| formula | symmetry | system | theory | remark | result |
|---|---|---|---|---|---|
| Tm3ZrN4 | Cmmm, no. 65 | Tm_Zr–Zr_Tm double antisite, charge: 0 | ML-r²SCAN | - | close anti-site pair energy -0.1 eV |
| Sc10Al29In7Rh7 | P4/mmm | - | ML-r²SCAN | - | estimated energy gap 0.0 eV |
| Sr3MgPtO6 | R-3c, no. 167 | K atom occupying a Sr lattice site, Δμ at the growth limit of lowest defect ΔHf | ML-r²SCAN with HSE06 band edges | further charges may be stable | E_form (EF at midgap) -0.6 eV |
| HoLuZrSn3F16 | Cmcm, no. 63 | - | ML-r²SCAN | - | electron band mass 1.8 m_0 |